Machine-learning estimates, not calculations

1. monoclinic HfO2, nearest-neighbour pair of K substituting for Hf and La at a site normally held by Hf: estimated HSE06 (remark: shallow levels aren't counted) transition level above valence band (-1/-2) 1.18 eV
2. AlN, Sb interstitial [+1], wurtzite: ML-estimated r2SCAN migration barrier 1.54 eV
3. SiC (P63mc), Nb on interstitial sites, q = 0, 4H: estimated r2SCAN migration barrier 2.3 eV
4. α-Al2O3, one Ni atom in place of a host Al atom in the first coordination shell of an interstitial Ni atom: estimated HSE06 (remark: shallow levels aren't counted) ε(+2/+1) − E_V 1.41 eV